Estimated by a model fitted to DFT

formula; method; remark; work of separation W_sep [J m-2]
tetragonal Cu₂ZnGeSe₄(001)/hexagonal MgMoN₂(10-12); ML-predicted r²SCAN+rVV10; -; 0.6
cubic SmRh(111)/cubic CsAu(110); ML-predicted r²SCAN+rVV10; this method failed a lab check: work of separation; 1.2